Learned estimates of DFT results for real and hypothetical materials

Rb₁₉Pa₂Co₆P₄O₂₈ (C2/c, #15); ML-r2SCAN; m_h: 33 mₑ